Machine-learning estimates for known or invented materials

- SeAu2Rh9 (P4/mmm): ML-r²SCAN free-carrier plasma frequency 4.99 eV
- orthorhombic Rb₂Pd₃S₄ (Fddd, orthorhombic): ML-r2SCAN+rVV10 enthalpy of formation -0.87 eV per atom
- rhombohedral Mg₂Mn₃S₅ (R3̄c, rhombohedral): ML-HSE06 predicted E_g 3.07 eV
- orthorhombic La₃S₄ (Cmmm, orthorhombic): ML-PBEsol resistivity ρ at 300 K 39.8 micro-ohm cm
- monoclinic Lu₂Y₂C₃ (C2, monoclinic): ML-r2SCAN+rVV10 B_0 86 GPa
- monoclinic PbHf(AsO₄)₂ (C2/m, monoclinic): ML-r2SCAN and r2SCAN+rVV10 high-frequency dielectric constant 3.59
- cubic SnAs₄Se₈ (F4̄3m, cubic), As and Sn on each other's sites, charge: 0: ML-r2SCAN+rVV10 formation energy of a close antisite pair 0.60 eV
- rhombohedral Y₆WO₁₂(112̄0)/trigonal CaI₂(0001) junction: ML-r2SCAN+rVV10 with HSE06 band edges E_v(Y₆WO₁₂) - E_v(CaI₂) 1.68 eV